Machine-learning estimates, not calculations

According to estimated r²SCAN+rVV10, orthorhombic Ni3B(001) deposited on orthorhombic Pd3Te2(110) has a work of separation of 2.88 J/m².

According to estimated r²SCAN+rVV10, Fm-3m Rb2Se(110) on P-4m2 AlInAs2(100) [zincblende (110)] has a work of separation of 0.8 J/m².

At the estimated r²SCAN+rVV10 level, trigonal CaI2(0001) deposited on rhombohedral KTbS2(10-14) shows a work of separation of 0.2 J/m².

At the estimated r²SCAN+rVV10 level, cubic Ta(111) deposited on cubic InSb(111)A (remark: this method failed a lab check: work of separation) shows a work of separation of 2.83 J/m².

At the estimated r²SCAN+rVV10 level, cubic Pt(100) deposited on monoclinic Sr2Ru3O10(100) shows a work of separation of 1.55 J/m².

At the estimated r²SCAN+rVV10 level, K(110) on Mo2C(111) (ζ-Fe2N structure) (remark: this method has passed no lab check, and failed one on pairs that react) shows a work of separation of 1.02 J/m².

According to estimated r²SCAN+rVV10, hexagonal Hf5Ge3(0001) deposited on trigonal Ta2C(10-10) has a work of separation of 4.8 J/m².

At the estimated r²SCAN+rVV10 level, Pnma LaGaO3(110) on Fm-3m Rb2Se(111) shows a work of separation of 0.78 J/m².

At the estimated r²SCAN+rVV10 level, C2/m In2Si2O7(010) on Fm-3m KBr(110) shows a work of separation of 1.12 J/m².

At the estimated r²SCAN+rVV10 level, hexagonal Sm(0001) deposited on hexagonal VB2(10-12) shows a work of separation of 3.68 J/m².

At the estimated r²SCAN+rVV10 level, P-421m BaS3(101) on Cmcm La3TaO7(110) shows a work of separation of 1.28 J/m².

At the estimated r²SCAN+rVV10 level, cubic HoHg(100) deposited on orthorhombic SrCaGe(001) (remark: this method failed a lab check: work of separation) shows a work of separation of 1.61 J/m².

At the estimated r²SCAN+rVV10 level, orthorhombic LaRh(001) deposited on orthorhombic Sr2SnS4(010) (remark: this method failed a lab check: work of separation) shows a work of separation of 1.69 J/m².

According to estimated r²SCAN+rVV10, orthorhombic MgNb2O6(100) deposited on orthorhombic FeP2(010) has a work of separation of 0.59 J/m².

At the estimated r²SCAN+rVV10 level, Fe(110) in contact with ZrSi(111) (FeB structure) (remark: this method has passed no lab check, and failed one on pairs that react) shows a work of separation of 3.67 J/m².

At the estimated r²SCAN+rVV10 level, tetragonal Sn(110) deposited on monoclinic TaSb2(10-1) shows a work of separation of 1.05 J/m².

At the estimated r²SCAN+rVV10 level, Im-3m W(111) on Fd-3m Si(100) (remark: this method failed a lab check: work of separation) shows a work of separation of 4.26 J/m².

At the estimated r²SCAN+rVV10 level, monoclinic MoTe2(001) deposited on tetragonal Sn(100) shows a work of separation of 0.45 J/m².

At the estimated r²SCAN+rVV10 level, I4/mcm Co2B(101) on Pnma CoB(210) shows a work of separation of 4.32 J/m².

At the estimated r²SCAN+rVV10 level, trigonal Ta2C(0001) deposited on InSe(0001) [P6_3/mmc] (remark: this method failed a lab check: work of separation) shows a work of separation of 1.97 J/m².

According to estimated r²SCAN+rVV10, Pnma ZrGe(110) on Pnma YScO3(100) (remark: this method failed a lab check: work of separation) has a work of separation of 1.87 J/m².

At the estimated r²SCAN+rVV10 level, cubic Yb(100) deposited on hexagonal Nd(0001) shows a work of separation of 1.49 J/m².

According to estimated r²SCAN+rVV10, cubic ThRh3(110) deposited on orthorhombic LaLuO3(100) (remark: this method failed a lab check: work of separation) has a work of separation of 2.32 J/m².

According to estimated r²SCAN+rVV10, orthorhombic Zr3AlN(001) deposited on orthorhombic Li2PdO2(011) (remark: this method failed a lab check: work of separation) has a work of separation of 1.93 J/m².